VPd9Sn2 (space group P4/mmm, no. 123) | ML-DFT-r2SCAN | elastic constant (C11) 233 GPa
K6CuH6Se4O16F5 (space group Pmm2, no. 25) | ML-DFT-r2SCAN | elastic constant (C11) 39 GPa